a two-layer TeCu2I4 slab was studied in ML-r2SCAN+rVV10 (remark: this method failed a lab check), where its work of separation equals 0.260 J/m².

a two-layer CrPS3 slab was studied in ML-r2SCAN+rVV10 (remark: this method failed a lab check), where its work of separation equals 0.270 J/m².

Within ML-r2SCAN+rVV10, a two-layer PtIn2S4 slab (remark: this method failed a lab check) is found to have a work of separation of 0.436 J/m².

Within ML-r2SCAN+rVV10, a two-layer InGeTe3 slab (remark: this method failed a lab check) is found to have a work of separation of 0.264 J/m².

Within ML-r2SCAN+rVV10, a two-layer FeCl3 slab (remark: this method failed a lab check) is found to have a work of separation of 0.192 J/m².

a two-layer LuSe3 slab was studied in ML-r2SCAN+rVV10 (remark: this method failed a lab check), where its work of separation equals 0.385 J/m².

a two-layer Nb2GeTe4 slab was studied in ML-r2SCAN+rVV10 (remark: this method failed a lab check), where its work of separation equals 0.328 J/m².

Within ML-r2SCAN+rVV10, a two-layer As3Se4 slab (remark: this method failed a lab check) is found to have a work of separation of 0.317 J/m².

Within ML-r2SCAN+rVV10, a two-layer MgAl2Se4 slab (remark: this method failed a lab check) is found to have a work of separation of 0.234 J/m².

bilayer NiSeO3 was studied in ML-r2SCAN+rVV10 (remark: this method failed a lab check), where its work of separation equals 0.344 J/m².

Within ML-r2SCAN+rVV10, a two-layer ZrTiS4 slab (remark: this method failed a lab check) is found to have a work of separation of 0.296 J/m².

a two-layer NbTe2 slab was studied in ML-r2SCAN+rVV10 (remark: this method failed a lab check), where its work of separation equals 0.452 J/m².

Within ML-r2SCAN+rVV10, a two-layer PbF4 slab (remark: this method failed a lab check) is found to have a work of separation of 0.437 J/m².

Within ML-r2SCAN+rVV10, a two-layer TlOI slab (remark: this method failed a lab check) is found to have a work of separation of 0.249 J/m².

a two-layer TiOBr slab was studied in ML-r2SCAN+rVV10 (remark: this method failed a lab check), where its work of separation equals 0.232 J/m².

Within ML-r2SCAN+rVV10, a two-layer In2S5 slab (remark: this method failed a lab check) is found to have a work of separation of 0.380 J/m².

Within ML-r2SCAN+rVV10, bilayer CrAgP2Se6 (remark: this method failed a lab check) is found to have a work of separation of 0.262 J/m².

Within ML-r2SCAN+rVV10, a two-layer GdOI slab (remark: this method failed a lab check) is found to have a work of separation of 0.251 J/m².

Within ML-r2SCAN+rVV10, a two-layer MgPb2O2Cl2 slab (remark: this method failed a lab check) is found to have a work of separation of 0.325 J/m².

Within ML-r2SCAN+rVV10, a two-layer GaGeSe slab (remark: this method failed a lab check) is found to have a work of separation of 0.251 J/m².

Within ML-r2SCAN+rVV10, a two-layer TiNbTe4 slab (remark: this method failed a lab check) is found to have a work of separation of 0.371 J/m².

a two-layer PdTaSe slab was studied in ML-r2SCAN+rVV10 (remark: this method failed a lab check), where its work of separation equals 0.415 J/m².

a two-layer CdHfCl4 slab was studied in ML-r2SCAN+rVV10 (remark: this method failed a lab check), where its work of separation equals 0.207 J/m².

Within ML-r2SCAN+rVV10, a two-layer VTaSe4 slab (remark: this method failed a lab check) is found to have a work of separation of 0.339 J/m².

Within ML-r2SCAN+rVV10, bilayer SbTeO4(OH) (remark: this method failed a lab check) is found to have a work of separation of 0.429 J/m².

Within ML-r2SCAN+rVV10, a two-layer TiS5 slab (remark: this method failed a lab check) is found to have a work of separation of 0.288 J/m².

a two-layer MgIn2Te4 slab was studied in ML-r2SCAN+rVV10 (remark: this method failed a lab check), where its work of separation equals 0.241 J/m².

Within ML-r2SCAN+rVV10, bilayer Re2Se6I (remark: this method failed a lab check) is found to have a work of separation of 0.304 J/m².

Within ML-r2SCAN+rVV10, a two-layer Ta3SI7 slab (remark: this method failed a lab check) is found to have a work of separation of 0.262 J/m².

a two-layer YCl3 slab was studied in ML-r2SCAN+rVV10 (remark: this method failed a lab check), where its work of separation equals 0.149 J/m².

a two-layer ZrNI slab was studied in ML-r2SCAN+rVV10 (remark: this method failed a lab check), where its work of separation equals 0.261 J/m².

Within ML-r2SCAN+rVV10, a two-layer Ni2SbSe2 slab (remark: this method failed a lab check) is found to have a work of separation of 0.492 J/m².